Machine-learning estimates, not calculations

C-type Sc2O3, Ca_Sc-Ca_Sc complex by ML-predicted HSE06 => charge-neutral pair binding energy 0.72 eV